Estimates for ideal, clean interfaces

* Pm-3m SrTl(111) on P63/mmc Tc(0001): ML-predicted r²SCAN+rVV10 work of separation 2.3 J/m²